# Approximate values from a learned model for known or invented materials (not first-principles results)

ML-r2SCAN+rVV10 with HSE06 band edges gives CsCl-type TlCl (100) covered by trigonal AlPO4 (0001) a valence offset (film less substrate) of -3.05 eV.
ML-r2SCAN+rVV10 with HSE06 band edges gives Pm-3m KZnF3(100) on I-42d CuInS2(101) a valence offset (film less substrate) of -2.93 eV.
ML-r²SCAN predicts that the ZrNi12Ga3(112) surface (P4/mmm) has a surface energy of 2.07 J/m².
ML-r²SCAN gives Ni2Ga3 on diamond(111) an interface energy of 3.73 J/m².
ML-r2SCAN with HSE06 band edges predicts that substitutional Cl on the Se site (Cl_{Se}) in Mg2CdSe2S (Cmc2_1) (remark: further charges may be stable) has a transition level above valence band (+1/0) of 3.06 eV.
ML-r2SCAN+rVV10 with HSE06 band edges gives cubic Nb3Ge (111) on orthorhombic SrZnO2 (001) (remark: this method failed a lab check) an electron barrier of 0.57 eV.
ML-r²SCAN gives Be3Pd on amorphous Al2O3 with 4.5 O/nm² between them (remark: a learned potential made the glass; this method failed a lab check) an effective work function of 3.92 eV.
ML-r2SCAN+rVV10 gives a Ni (001) coating on ZnF2 (110) (rutile structure) (remark: this method failed a lab check) a work of separation of 1.00 J/m².
ML-r²SCAN predicts that the RuMg2(111) surface (Fddd) has a surface energy of 1.24 J/m².
ML-r2SCAN+rVV10 predicts that Na3Ba2CaBiSb2 (Amm2) has a mean electron effective mass of 0.34 electron masses.
ML-r2SCAN+rVV10 gives ScY2PdSe4 (Cmcm) a formation energy of -1.77 eV per atom.
ML-HSE06 predicts that substitutional La on the Ca site (La_{Ca}) in perovskite CaSnO3 (remark: further charges may be stable) has a transition level above valence band (+1/0) of 4.21 eV.